Surrogate-model predictions

cubic YIr2(111)/cubic CdTe(111)A interface by ML-estimated r2SCAN+rVV10 (remark: this method failed a lab check: work of separation) → W_sep 2.19 J/m2